## hexagonal CuScO2(11-20) contacted by face-centered cubic Pt(100), fit 2
ML-r²SCAN+rVV10 with HSE06 band edges results
remark: this method failed a lab check
electron barrier: 2.53 eV

## Hf-Al-Si-O glass (cation ratio Hf:Al:Si = 88:8:4)
ML-r²SCAN+rVV10 results
remark: a learned potential made the glass
density: 8.85 g/cm³